Learned estimates of DFT results for possibly hypothetical materials

Dy2Zn2Sn (space group P42/mnm), (101) surface by an ML model of the study of adsorption in HSE06 (starting from r²SCAN's structures) -> adsorption energy of H by HSE06 -0.8 eV
BaAu₂Al₄ (space group Pnma) by ML-r2SCAN -> plasma frequency 3.7 eV
B solute in hcp Co at 600 K by ML-r2SCAN -> free energy of segregation to grain boundaries -1.3 eV
interface of GaPSb (Sb content 75%) with AlPSb (Sb content 6.25%) on a (001) GaAs substrate by ML-HSE06 + SOC (remark: this method failed a lab check) -> hole barrier from the first layer into the second 1.5 eV
non-crystalline SiAlON (24.9 at.% Si, 14 at.% Al, 41.5 at.% O and 19.5 at.% N) by an ML model of a learned potential -> density 2.7 g/cm³
AlY/a-HfO₂ interface, interfacial oxygen 2 nm⁻² by ML-r2SCAN (remark: a learned potential made the glass) -> unrelaxed work of separation 3.3 J/m²
Y₃Sc₂(0001) (space group R3̄m) by an ML model of the study of adsorption in HSE06 (starting from r²SCAN's structures) -> adsorption energy of H by HSE06 -1.1 eV
BaGe₆/AlGaN₂(101̄0) stack by ML-r²SCAN with HSE06 band edges (remark: this method failed a lab check) -> electron barrier 1.5 eV
Li2MgNpSe4 (space group P2/m), (20-3) surface by ML-r2SCAN -> ionization energy 5.3 eV
V₆InSi(100) (space group F4₁32) by ML-r2SCAN -> work function 4.0 eV
non-crystalline LaAlYHfON (28.6 at.% La, 7.8 at.% Al, 6 at.% Y, 3.7 at.% Hf, 20 at.% O and 34 at.% N) by ML-r²SCAN with HSE06's shift (remark: a learned potential made the glass; this method failed a lab check) -> estimated Tauc gap 2.8 eV
Sc6PtAs2 (space group P-62m) by ML-r2SCAN -> estimated band gap 0.0 eV
CuSnAsS (space group P3m1) by ML-HSE06 -> estimated band gap 0.1 eV
non-crystalline silicon aluminum yttrium lanthanum oxide (Si₀.₆₆Al₀.₁₈Y₀.₀₉La₀.₀₇O₁.₈₃) by an ML model of a learned potential -> density 2.8 g/cm³
Cu₂AgP₂ (space group P2₁/c) by ML-r²SCAN+rVV10 -> formation energy 0.0 eV per atom
zirconium trialuminide (001)/rhombohedral germanium telluride (112̄0) by ML-r²SCAN+rVV10 with HSE06 band edges (remark: this method failed a lab check) -> electron barrier 0.5 eV